ML-r²SCAN gives a dilute V solute in Ti in Im-3m an enthalpy of solution from the pure element of 0.28 eV.
ML-r²SCAN predicts that VNbMg2O6 in P-1 has an electron band mass of 3.8 m_e.
ML-r²SCAN predicts that MgCoNi14Sb4 in Pm has a ΔEf of -0.07 eV/atom.
ML-r2SCAN+rVV10 with HSE06 band edges predicts that an orthorhombic TiSi(210) contact on cubic CaO(100), coincidence cell 2 (remark: this method failed a lab check) has an Ec − EF at the interface of 1.94 eV.